Surrogate-model predictions

gallium nitride, selenium interstitial migration, net charge 0 by ML-predicted DFT (r2SCAN) => migration barrier 1.27 eV
orthorhombic yttrium fluoride, tin interstitial migration, net charge 0 by ML-predicted DFT (r2SCAN) => migration barrier 0.66 eV
rutile tin dioxide, silver replacing tin paired with gallium replacing oxygen by ML-predicted hybrid DFT (HSE06) => pair binding energy (E_F at midgap, energy released on pairing) 4.63 eV
bulk 2H-tungsten disulfide, silicon interstitial migration, net charge 0 by ML-hybrid DFT (HSE06) => migration barrier 0.85 eV